* Pd2As2O7 in C2/c: ML-r2SCAN+D4 static dielectric constant 7.1
* monoclinic RbYS₂ in Pm, monoclinic: ML-r2SCAN and r2SCAN+rVV10 static dielectric constant 10.9